Calculated results with some random noise added

HfO2 (space group Pca21), O_i-O_i pair / approximate HSE06 (remark: the host may rearrange around O_i(+2)) / complex binding energy, O_i(0) + O_i(+2) → O_i–O_i(+2) 0.52 eV
wurtzite GaN, Sn_Ga-V_Ga complex / approximate HSE06 / binding energy (positive if they attract) (Sn_Ga(+1) + v_Ga(-2) → Sn_Ga–v_Ga(-1)) 1.33 eV
α-Al2O3, complex of Ge substituting for Al and N replacing an O atom / approximate HSE06 (remark: some electrons of Ge_Al(-3) may be the host's own) / equilibrium binding energy at the conduction band's bottom -0.64 eV